# Predictions of a model fitted to DFT for known or invented materials (not simulated directly)

ML-r2SCAN run on tetragonal Y9Hf2Ti4Ga36Pd3 in No. 123 finished: E_f = -0.61 eV/atom
ML-optB86b-vdW run on HfMgSe5O2 in P-1 finished: E_f = -1.42 eV/atom
ML-r²SCAN+rVV10 run on monoclinic CsNa2AsO4 in No. 11 finished: E_f = -1.93 eV/atom
ML-r2SCAN run on monoclinic Sc2GaSi in No. 11 finished: E_f = -0.79 eV/atom